Estimated by a model fitted to DFT

| formula | functional | remark | work of separation [J/m²] |
|---|---|---|---|
| P63/mmc Er(0001) on Pm-3n Nb3Au(111) | ML-predicted r²SCAN+rVV10 | - | 3.39 |
| Pm-3n Nb3Au(100) on R-3m KErS2(10-14) | ML-predicted r²SCAN+rVV10 | this method failed a lab check: work of separation | 1.34 |